ML estimates for materials that may not exist (not calculations).

When Ni2PtSn intermetallic (No. 123) is calculated with ML-r²SCAN, the longitudinal speed of sound is 4.9 km s⁻¹.
We ran ML-r²SCAN on Si3Ni3RhAu2 (No. 156) and found that its longitudinal speed of sound is 4.9 km s⁻¹.